These notes report only estimates from a machine-learned model of what the named methods would give, not calculations or measurements. Some random noise has been added.

In this work, the work of separation for V-ended VB2(0001) (aluminium diboride structure) coated with Pt3Sn(111), with a sheet density of 7.0e14 Cl atoms per cm² at the boundary (remark: this method has passed no lab check, and failed one on pairs that react) at the ML-r2SCAN+rVV10 level is 0.6 J/m².
We consider Au(111)/Sc2O3(110) (bixbyite structure) with 8.8 atoms of O per square nanometre between film and substrate (remark: this method failed a lab check: a work of adhesion's change between two substrates), for which the ML-r2SCAN+rVV10 interfacial work of separation (both surfaces relaxed, impurity retained by the one that binds it more strongly) is 1.58 J/m².
Going by ML-r2SCAN, the film-substrate work of separation (including relaxation, with the impurity remaining on the surface where it is more stable) for Al(001)/Ti-ended aluminium diboride-type TiB2(0001) with a sheet density of 6.3e14 Cl atoms per cm² between film and substrate (remark: not checked against measurements) should be 0.55 J/m².
If ML-r2SCAN+rVV10 is used for an overlayer of Rh(001) on A-type sesquioxide-type La2O3(0001) with B at an areal density of 5.6 nm^-2 at the buried interface (remark: this method failed a lab check: a work of adhesion's change between two substrates), the resulting relaxed separation energy per unit area is 1.9 J/m².
For the interface between Pt(111) and PbF2(111) (fluorite structure) containing 3.3 atoms of H per square nanometre (remark: this method failed a lab check: a work of adhesion's change between two substrates), we find the ML-r2SCAN+rVV10 relaxed work of separation to be about 0.57 J/m².
When the interface between TiN(001) and BaO-ended BaTiO3(001) (cubic perovskite structure) containing C at 8.8 atoms per nm² (remark: this method failed a lab check: a work of adhesion's change between two substrates) is treated with ML-r2SCAN+rVV10, the work of separation (relaxed, with the impurity staying on whichever surface gives the lower energy) is 0.55 J/m².
The ML-r2SCAN film-substrate work of separation (including relaxation, with the impurity remaining on the surface where it is more stable) for the Y(0001)/α-MoB-type MoB(112) interface after the addition of 7.8 atoms/nm² of Cl (remark: not checked against measurements) is 0.4 J/m2.
Estimated interfacial work of separation for Ca(001) on Ga2O3(100) (β-gallia structure) with Mg at 5.7 atoms per nm² where the two meet (remark: not checked against measurements) (ML-r2SCAN): 1.6 J/m².
Density functional theory with ML-r2SCAN puts the relaxed separation work (lower of the values for leaving the impurity on the film or on the substrate) for the W(110)-on-TaN(10-10) (tungsten carbide structure) interface carrying an amount of Cr equivalent to 0.75 ML (remark: not checked against measurements) at 2.8 J/m².
The ML-r2SCAN+rVV10 relaxed separation work for the Mo(110)/SrO-ended cubic perovskite-type SrTiO3(001) interface after the addition of a sheet density of 4.9e14 O atoms per cm² (remark: this method failed a lab check: a work of adhesion's change between two substrates) is about 1.1 J/m2.
For the RuAl(110)/rock salt-type VC(110) boundary decorated with 5.5 atoms of S per square nanometre (remark: not checked against measurements), the separation energy per unit area (after relaxation, impurity kept on the side that minimizes the energy) expected from ML-r2SCAN is about 1.1 J/m2.
Checked the ML-r2SCAN relaxed separation energy per unit area for the Au(001)/CrB-type TaB(101) stack with 1.1e15 atoms/cm² of S between the layers (remark: not checked against measurements) and got 0.3 J/m².
Next is the Sb(0001)-on-Nb-ended NbB2(0001) (aluminium diboride structure) interface carrying 2.8e14 atoms/cm² of Cl (remark: not checked against measurements), where ML-r2SCAN puts the relaxed work of separation (cost per unit area of detaching the film, with the impurity on the more favourable face) at 1.0 J/m2.
For reference, the ML-r2SCAN+rVV10 work of separation (relaxed separated slabs minus the joined interface, per unit area, with the impurity on its preferred side) for the Sb(0001)/C-ended ζ-Fe2N-type W2C(110) interface after the addition of O impurities at 1.0e15 cm⁻² (remark: this method has passed no lab check, and failed one on pairs that react) is 0.37 J/m².
The predicted work of separation for the Sb(0001)/B-ended HfB2(0001) (aluminium diboride structure) boundary decorated with H at 6.9 atoms per nm² (remark: this method has passed no lab check, and failed one on pairs that react), using ML-r2SCAN+rVV10, is about 0.48 J/m2.
Q: What is the ML-r2SCAN+rVV10 relaxed work of separation for the Pt(001)/ZnO(10-10) (wurtzite structure) interface with F at an areal density of 2.4 nm^-2 (remark: this method failed a lab check: a work of adhesion's change between two substrates)? A: about 1.48 J/m2.
In this work, the relaxed adhesion energy (work per area to split the interface, minimized over which surface keeps the impurity) for an overlayer of Cu(111) on corundum-type In2O3(01-12) with H at a coverage of 0.81 ML at the buried interface (remark: this method failed a lab check: a work of adhesion's change between two substrates) at the ML-r2SCAN+rVV10 level is about 1.1 J/m2.
For the work of separation of the NiAl(110)/olivine-type BeAl2O4(100) stack with 3.1 Cr atoms per square nanometre between the layers (remark: this method failed a lab check: a work of adhesion's change between two substrates), ML-r2SCAN+rVV10 yields 2.4 J/m2.
